Estimates from a network trained on simulations for real and hypothetical materials (not simulated directly)

When Nb4KrF22 [P1, no. 1] (evaluated at temperature T = 300 K) is calculated with ML-DFT-r2SCAN, the isotopically pure κph is 0.53 W/m-K.
When MoSnCeO7 [I41/amd, no. 141] (evaluated at temperature T = 300 K) is calculated with ML-DFT-r2SCAN, the isotopically pure κph is 3.4 W/m-K.
We ran ML-DFT-r2SCAN on Ca4Sr2Se2SO12F6 [Cmcm, no. 63] (evaluated at temperature T = 300 K) and found that its isotopically pure κph is 1.58 W/m-K.
We ran ML-r2SCAN+U on MoKRb2F6 [Fm-3m, no. 225] (evaluated at temperature T = 300 K) and found that its isotopically pure κph is 0.81 W/m-K.
When RaCaSi2N4 [I-4, no. 82] (evaluated at temperature T = 300 K) is calculated with ML-DFT-r2SCAN, the isotopically pure κph is 5.6 W/m-K.
When TiPa3UK4O14 [P3, no. 143] (evaluated at temperature T = 300 K) is calculated with ML-r2SCAN+U, the isotopically pure κph is 2.80 W/m-K.
When rhabdophane-type NdPO4 (temperature: 300) is calculated with ML-DFT-r2SCAN, the isotopically pure average lattice thermal conductivity at room temperature (r2SCAN, BTE) is 4.7 W/m-K.
We ran ML-DFT-r2SCAN on ZnAuF5 [P-1] (at 300 K) and found that its isotopically pure κph is 2.41 W/m-K.
When Mg3K2O5 [P21/c, no. 14] (evaluated at temperature T = 300 K) is calculated with ML-DFT-r2SCAN, the isotopically pure κph is 4.3 W/m-K.
When H2IBr [C2] (at 300 K) is calculated with ML-r2SCAN+rVV10, the isotopically pure κph is 0.79 W/m-K.
When LaNi2AgF8 [Cmmm, no. 65] (evaluated at temperature T = 300 K) is calculated with ML-r2SCAN+U, the isotopically pure κph is 2.11 W/m-K.
When Al4Sb3P [I-42m, no. 121] (temperature: 300) is calculated with ML-r2SCAN+rVV10, the isotopically pure average lattice thermal conductivity at room temperature (r2SCAN, BTE) is 35 W/m-K.
We ran ML-DFT-r2SCAN on Zn3Mg2TeS4 [I-4m2, no. 119] and found that its isotopically pure average lattice thermal conductivity at room temperature (r2SCAN, BTE) is 10.1 W/m-K.
We ran ML-r2SCAN+rVV10 on AgGa3Zn2Se2S5 [I-42d, no. 122] and found that its isotopically pure average lattice thermal conductivity at room temperature (r2SCAN, BTE) is 3.09 W/m-K.
We ran ML-r2SCAN+D4 on CrHg2O4 [C2/c, no. 15] and found that its isotopically pure average lattice thermal conductivity at room temperature (r2SCAN, BTE) is 2.01 W/m-K.
When FeSeO4F [C2/m, no. 12] (evaluated at temperature T = 300 K) is calculated with ML-r2SCAN+U, the isotopically pure κph is 2.99 W/m-K.